Learned estimates of DFT results

With ML-DFT (r2SCAN), we obtain for a (010)-oriented surface of RbSi3As2Sb (Pbam) a VBM depth below vacuum of 3.19 eV.
Calculations on Pd(111) deposited on ilmenite-type MgTiO3(0001) with ML-r2SCAN+rVV10 (remark: this method failed a lab check) yield a work of separation of 0.97 J/m^2.